Formula; Space group; Method; Spin-orbit-corrected formation energy per atom [eV per atom]
Ca3Ga2Ir2; Pnma; ML-DFT-r2SCAN; -0.60
Al1 Au1 Pt1 Zr1; P63mc, hexagonal; ML-DFT-r2SCAN; -0.95